Estimates for ideal, clean interfaces

At the ML-estimated r²SCAN+rVV10 level, thorium mononitride (100) [Fm-3m] on a barium calcium tungstate (001) [I4/m] substrate (remark: this method failed a lab check: work of separation) shows a work of separation of 1.84 J/m².

At the ML-estimated r²SCAN+rVV10 level, LuRh2 (100) [Fd-3m] on a rhodium(III) oxide (100) [Pbcn] substrate (remark: this method failed a lab check: work of separation) shows a work of separation of 3.85 J/m².

According to ML-estimated r²SCAN+rVV10, P4/mmm CoPt(100) on Fm-3m SnTe(110) (remark: this method failed a lab check: work of separation) has a work of separation of 2.17 J/m².

According to ML-estimated r²SCAN+rVV10, Cmcm ScGe2(021) on I41md NbP(101) has a work of separation of 2.68 J/m².

At the ML-estimated r²SCAN+rVV10 level, Al3Sc(111) on SnO2-ended BaSnO3(001) (cubic perovskite structure) (remark: this method failed a lab check: a work of adhesion's change between two substrates) shows a work of separation of 2.19 J/m².

At the ML-estimated r²SCAN+rVV10 level, Pm-3n Nb3Sn(110) on Pm-3m YbIn(110) shows a work of separation of 2.96 J/m².

At the ML-estimated r²SCAN+rVV10 level, Ti2AlC (0001) [P63/mmc] on a niobium nitride (100) [Fm-3m] substrate shows a work of separation of 3.74 J/m².

At the ML-estimated r²SCAN+rVV10 level, ErMg (100) [Pm-3m] on a Cu2HgGeS4 (001) [I-42m] substrate (remark: this method failed a lab check: work of separation) shows a work of separation of 4.22 J/m².